Compound  Symmetry  Method  Cohesive energy per atom [eV atom⁻¹]
Ga3MoS5  No. 51  ML-DFT (r2SCAN)  4.01
HfTi2B3  No. 193  ML-DFT (r2SCAN)  6.57